Ni3Al8TeO18 (space group Pc, No. 7) by ML-r2SCAN+U -> energy of formation -2.63 eV/atom
SrIn2O4 (space group I41/a), In vacancy by ML-r2SCAN with HSE06 band edges (remark: further charges may be stable) -> transition level above valence band (+1/0) 1.25 eV
Pd2HfF8 (space group P4/nmm, No. 129) by ML-DFT-r2SCAN -> hole mass 6.3 m_e
gudmundite (FeSbS), F_{S} defect by ML-r2SCAN with HSE06 band edges (remark: further charges may be stable) -> transition level above valence band (+1/0) 0.50 eV
Y2Te2S (space group R-3m), S migration by the vacancy mechanism, charge: -2, path: the easiest by ML-r2SCAN+rVV10 on a learned potential's paths -> migration barrier 1.88 eV
LaBr (space group R-3m, No. 166), (0001)-oriented surface by ML-RPBE -> adsorption energy of CO by RPBE -0.42 eV
Li6ZnBr8 (space group Fm-3m, No. 225), (111)-oriented surface by ML-DFT-r2SCAN -> ionization energy 6.70 eV
Ti3In14Ga7PdS27 (space group P21/m) by ML-DFT-r2SCAN -> shear modulus 22.5 GPa
orthorhombic Ag3Sn(001)/trigonal barium antimonate (10-11) interface by ML-r2SCAN+rVV10 with HSE06 band edges (remark: this method failed a lab check) -> electron barrier 1.13 eV
CaGa2SnAs4 (space group I-42m, No. 121), (110)-oriented surface by ML-DFT-r2SCAN -> ionization energy 4.78 eV
LaSiAlO5 (space group P31, No. 144), N_{O} defect by ML-r2SCAN with HSE06 band edges (remark: further charges may be stable) -> transition level above valence band (+1/0) 1.06 eV
HfZr4C5 (space group I4/mmm, No. 139) by ML-DFT-r2SCAN -> phonon-limited resistivity at 300 K 17.5 μΩ cm
Mo3Co3N (space group Fd-3m), (100) surface by an ML model of the study of adsorption in HSE06 (starting from r2SCAN's structures) -> adsorption energy of H by HSE06 -0.93 eV
La3Zn3Ga6Co2Ni (space group Cmcm, No. 63) by ML-DFT-r2SCAN -> plasma frequency 2.29 eV
a-Ge47S53 (at.%) by ML-r2SCAN+D3 (remark: a learned potential made the glass) -> predicted gap without tail states 1.80 eV
Cr3Ga on CdTe(110) by ML-DFT-r2SCAN -> interface energy 1.71 J/m²
a-Ge24Sb35Se17S24 (at.%) by ML-DFT-HSE06 (remark: a learned potential made the glass) -> predicted gap without tail states 1.58 eV
YBi3S6 (space group R-3m), neutral S vacancy, S-rich by ML-r2SCAN+rVV10 -> defect formation energy 2.07 eV
a-Si0.83Al0.17O0.88N0.69 by ML-DFT-r2SCAN (remark: a learned potential made the glass) -> static dielectric constant 6.58
MgCrF6 (space group R-3, No. 148) by ML-PBEsol+U -> electronic permittivity 2.68
SrZnAl (space group C2/m, No. 12), (001)-oriented surface by ML-RPBE -> adsorption energy of OH by RPBE -1.52 eV
titanium(0001)/yttrium monosilicide (111) (CrB type) stack by ML-r2SCAN+rVV10 (remark: this method failed a lab check) -> work of separation 3.18 J/m²
Dy2CoGa8 (space group P4/mmm, No. 123), (113)-oriented surface by ML-DFT-r2SCAN -> work function 4.10 eV
LaY2Pt4Ga2 (space group C2/m, No. 12) by ML-DFT-r2SCAN -> predicted band gap 0.00 eV